Estimated by a model fitted to DFT

Calculations on Im-3m W(110) with a C2/c Ta6S(10-1) overlayer with ML-predicted r²SCAN+rVV10 yield an interface separation energy of 4.77 J/m^2. Calculations on P-3m1 Sc2C(0001) with a Pa-3 PdSb2(111) overlayer with ML-predicted r²SCAN+rVV10 yield an interface separation energy of 2.59 J/m^2. With ML-predicted r²SCAN+rVV10, we obtain for F-43m GaAs(110) with a Fm-3m PrH2(110) overlayer (remark: this method failed a lab check: work of separation) an interface separation energy of 1.69 J/m^2. Calculations on P43212 Cu2S(101) on R-3m Ba3Nb2O8(01-12) with ML-predicted r²SCAN+rVV10 yield an interface separation energy of 0.52 J/m^2. Calculations on P6/mmm TiB2(0001) on R-3m Pt3Te4(0001) with ML-predicted r²SCAN+rVV10 yield an interface separation energy of 2.76 J/m^2. With ML-predicted r²SCAN+rVV10, we obtain for P4/mmm TiAlN2(110) [rock salt (100)] on F-43m ScPtSb(100) (remark: this method failed a lab check: work of separation) an interface separation energy of 1.34 J/m^2. With ML-predicted r²SCAN+rVV10, we obtain for P63/mmc Ta2GaC(0001) with a Pa-3 PdAs2(111) overlayer an interface separation energy of 3.8 J/m^2. With ML-predicted r²SCAN+rVV10, we obtain for P4/nmm BiOI(001) with an Im-3m Cr(100) overlayer (remark: this method failed a lab check: work of separation) an interface separation energy of 0.47 J/m^2. With ML-predicted r²SCAN+rVV10, we obtain for P63/mmc LaSeF(10-14) with a Pm-3m Ti3AlC(100) overlayer (remark: this method failed a lab check: work of separation) an interface separation energy of 1.69 J/m^2. With ML-predicted r²SCAN+rVV10, we obtain for R-3m PdCoO2(01-12) on Fm-3m Ni(100) an interface separation energy of 3.05 J/m^2. Calculations on Pnma IrGe(001) with a P63/mmc NiSb(0001) overlayer with ML-predicted r²SCAN+rVV10 yield an interface separation energy of 2.95 J/m^2. With ML-predicted r²SCAN+rVV10, we obtain for P6/mmm ThNi2(0001) with a Cmcm CaAg(001) overlayer an interface separation energy of 2.5 J/m^2.